According to ML-r²SCAN shifted to the HSE06 gap, Ca3(ScO3)(OH)2F (Pm) has an Abbe number Vd of 51.
At the ML-r²SCAN+rVV10 shifted to the HSE06 gap level, rhombohedral RbYO2 (R-3m) shows an Abbe number Vd of 42.
At the ML-r²SCAN shifted to the HSE06 gap level, monoclinic Rb2KCo(CN)6 (P21/c) shows an Abbe number Vd of 53.
According to ML-r²SCAN+rVV10 shifted to the HSE06 gap, orthorhombic Ba3GeTeS4 (Cmcm) has an Abbe number Vd of 13.
At the ML-r²SCAN+rVV10 shifted to the HSE06 gap level, rhombohedral Cs3La3HfSe8 (R-3m) shows an Abbe number Vd of 9.
According to ML-r²SCAN shifted to the HSE06 gap, Na2TiPbO5 (P4/nmm) has an Abbe number Vd of 19.
According to ML-r²SCAN+rVV10 shifted to the HSE06 gap, triclinic CsAgPb2Br6 (P1) has an Abbe number Vd of 12.
According to ML-r²SCAN shifted to the HSE06 gap with spin–orbit coupling, cubic Pb2LuBi3O8 (Pn-3m) has an Abbe number Vd of 11.